Approximate values from a learned model for materials that may not exist (not calculations).

With ML-r2SCAN+rVV10, we obtain for a-Al₀.₃₇Ga₀.₃₄Hf₀.₂₉Ox (remark: a learned potential made the glass) a formation energy of -2.97 eV/atom.